Rough figures, taken from calculations and perturbed at random

With approximate DFT-HSE06, we obtain for a complex of a native O interstitial and an interstitial H atom (O_i–H_i) in α-aluminum oxide in No. 167 (remark: the host may rearrange around H_i–O_i(-3)) a (-1/-3) CTL above the VBM of 6.84 eV.

With approximate DFT-HSE06, we obtain for a complex of an interstitial H atom and Sc substituting for Hf (H_i–Sc_Hf) in ferroelectric orthorhombic hafnia an association energy for Fermi energy at mid-gap (positive if bound) of 0.55 eV.

With approximate DFT-HSE06, we obtain for a complex of Mg substituting for Hf and La substituting for Hf (Mg_Hf–La_Hf) in ordered Hf0.5Zr0.5O2 in No. 7 (an ordered alloy) (remark: the host may rearrange around La_Hf–Mg_Hf(+2); the host may rearrange around La_Hf–Mg_Hf(+1)) a (+2/+1) CTL above the VBM of 0.51 eV.

Calculations on diffusion of Si-site N via Si vacancies in silicon (neutral charge state, unpaired electrons: 1) with approximate DFT-r2SCAN (remark: The program warned of excitonic_instability at the lowest form or on the highest hop, so an electronic state may not be the lowest) yield a 3D migration energy barrier Em of 3.05 eV.

Calculations on a complex of Ge substituting for Ga and Fe substituting for Ga (Ge_Ga–Fe_Ga) in monoclinic gallium(III) oxide with approximate DFT-HSE06 yield a (+1/0) CTL above the VBM of 3.15 eV.